1. amorphous Si66B14Ge11Li9 oxide: ML-r2SCAN with HSE06's shift (remark: a learned potential made the glass; this method failed a lab check) estimated Tauc band gap 6.3 eV
2. a-(TiO2)0.467(HfO2)0.422(Al2O3)0.111: ML-r2SCAN with HSE06's shift (remark: a learned potential made the glass; this method failed a lab check) estimated Tauc band gap 4.2 eV
3. a-Ge14As15Te17Se54: ML-r2SCAN with HSE06's shift (remark: a learned potential made the glass; this method failed a lab check) estimated Tauc band gap 1.3 eV
4. amorphous Si62Al16B16Zr6 oxide: ML-r2SCAN with HSE06's shift (remark: a learned potential made the glass; this method failed a lab check) estimated Tauc band gap 6.1 eV